formula  symmetry  case  method  result
tetragonal iron palladium (FePd)  P4/mmm  (001) slab  ML-RPBE  adsorption energy of OH by RPBE -0.41 eV
BaMg2ZnGa  I4mm  (100) surface  ML-RPBE  adsorption energy of CO by RPBE -0.66 eV
tetragonal ordered CaIr2Ga1.5Al0.5(112) slab  P-4m2  -  ML-RPBE  adsorption energy of CO by RPBE -2.02 eV
orthorhombic Ga2MgSc(010) slab  Cmcm  -  ML-r²SCAN  adsorption energy of H by r2SCAN -0.03 eV
Fe3Se  Pm-3n  (100) surface  an ML model of the study of adsorption in HSE06+D4 (starting from r²SCAN's structures)  adsorption energy of H by HSE06+D4 -0.63 eV
orthorhombic Ga2PdYb(311) slab  Cmcm  -  an ML model of the study of adsorption in HSE06+D4 (starting from r²SCAN+rVV10's structures)  adsorption energy of O by HSE06+D4 -1.40 eV
orthorhombic Zr3YC4(130) slab  Cmmm  -  ML-r²SCAN  adsorption energy of F by r2SCAN -1.53 eV
Zn3Fe2C5N10  P21/m  (11-1) surface  an ML model of the study of adsorption in HSE06 (starting from r²SCAN's structures)  adsorption energy of H by HSE06 0.25 eV
VMnIrGa  F-43m  (111) surface  ML-r²SCAN  adsorption energy of OOH by r2SCAN 2.26 eV
tetragonal GaCoTbF(001) slab  P4/nmm  -  ML-RPBE  adsorption energy of H by RPBE -0.15 eV
Ta4GaN2  Cmcm  (112) surface  an ML model of the study of adsorption in HSE06+D4 (starting from r²SCAN's structures)  adsorption energy of N by HSE06+D4 -2.37 eV
cubic Fe23Y6(331) slab  Fm-3m  -  an ML model of the study of adsorption in HSE06+D4 (starting from r²SCAN's structures)  adsorption energy of F by HSE06+D4 -2.84 eV
hexagonal Mo4N3(0001) slab  P6_3/mmc  -  an ML model of the study of adsorption in HSE06 (starting from r²SCAN's structures)  adsorption energy of S by HSE06 -2.08 eV
tetragonal AlAuHg2S4(102) slab  I-42m  -  ML-RPBE  adsorption energy of C by RPBE 4.12 eV
trigonal SrGeTeO6(0001) slab  P312  -  ML-BEEF-vdW, on RPBE's structures  adsorption energy of H by BEEF-vdW 0.65 eV
orthorhombic Ga3Al2P3S3(010) slab  Pmm2  -  an ML model of the study of adsorption in HSE06+D4 (starting from r²SCAN's structures)  adsorption energy of CO by HSE06+D4 -0.61 eV